Estimated by a model fitted to DFT

1. hexagonal MoN (101̄0) on a tetragonal YSi₂ (001) substrate: ML-predicted r²SCAN+rVV10 separation work 2.78 J/m2
2. cubic Yb (111) on a face-centered cubic Ag (100) substrate: ML-predicted r²SCAN+rVV10 separation work 2.06 J/m2
3. Cu₃Au (111) deposited on CoSi₂ (110) (fluorite type): ML-predicted r²SCAN+rVV10 (remark: this method has passed no lab check, and failed one on pairs that react) ideal work of separation (W_sep) 2.94 J/m2
4. tetragonal CuInS₂ (110) on a cubic Mg₂Ge (110) substrate: ML-predicted r²SCAN+rVV10 separation work 1.03 J/m2
5. CoAl (110) deposited on Mo₂C (110) (ζ-Fe2N type): ML-predicted r²SCAN+rVV10 (remark: this method has passed no lab check, and failed one on pairs that react) ideal work of separation (W_sep) 3.88 J/m2
6. I41/amd MoB(001) on F-43m AlP(110): ML-predicted r²SCAN+rVV10 (remark: this method failed a lab check: work of separation) separation work 1.93 J/m2
7. P-3m1 Sc2C(0001) on I-42m Cu2HgGeS4(103): ML-predicted r²SCAN+rVV10 (remark: this method failed a lab check: work of separation) separation work 3.21 J/m2
8. CuAu (101) deposited on MoO₂ (100) (tugarinovite type): ML-predicted r²SCAN+rVV10 (remark: this method has passed no lab check, and failed one on pairs that react) ideal work of separation (W_sep) 1.28 J/m2
9. FeB-type ZrGe (001) on an InSe (0001) [P6̄m2] substrate: ML-predicted r²SCAN+rVV10 (remark: this method failed a lab check: work of separation) separation work 0.7 J/m2
10. orthorhombic MgB₇ (010) on a cubic RbGeI₃ (110) substrate: ML-predicted r²SCAN+rVV10 separation work 1.45 J/m2
11. cubic ScPt₃ (100) on a cubic CeO₂ (111) substrate: ML-predicted r²SCAN+rVV10 (remark: this method failed a lab check: work of separation) separation work 1.94 J/m2
12. hexagonal TaB₂ (101̄2) on a cubic Ta₃Al₂C (100) substrate: ML-predicted r²SCAN+rVV10 separation work 4.35 J/m2